{"compound": "MgZnSeS", "space_group": "R3m", "system": "substitutional lithium impurity at the magnesium site", "method": "ML-r²SCAN with HSE06 band edges", "remark": "further charges may be stable", "(0/−) acceptor level above the valence band [eV]": 0.53}
{"compound": "BeZrF₆", "space_group": "Pnma", "method": "ML-HSE06", "predicted band-gap energy [eV]": 8.62}
{"compound": "(100) La₅RhTe₄ surface", "space_group": "I4/mmm", "method": "ML-r2SCAN", "work function [eV]": 2.88}
{"compound": "(113) CaAu₂Zn₆ surface", "space_group": "P4/mmm", "method": "ML-r2SCAN", "surface energy per unit area [J/m2]": 0.92}